Estimates, from a fitted model

Table. ML-estimated average volume per atom [Å³].
Be2CIn2O7: 10.52
Ca3O14Si4Sr3: 13.83
Ni3Zn: 11.46
AgPbSbSe3: 26.1
Fm-3m F2W: 13.03
Al3Ba3Ge2O14Sb: 14.35
Mg0.04Mn0.96V2Pb2O8: 14.44
F5GaK2: 16.05
ClCuDyO6W2: 14.21
P21/m Eu2FeHO9V2: 11.52
BaCoO2.2S0.3: 15.86
Cs2MgF4: 19.28
As3C3MnNa: 20.7
Mn4Na3Nb2O12: 11.29
B10K2O17Tl2: 12.69
CsRb2PO4: 19.55
PS3: 25.3
Au3C6CuN6Rb: 19.19
Er2Ti2S2O5: 14.64
Ba2Cu2O2Se2Zn: 18.46
CdGa8Tb19: 26.4
P21/c NaH8AuC2Cl4O: 14.19
Co3Cr2O12Si3: 9.87
F6Na2Pd: 12.99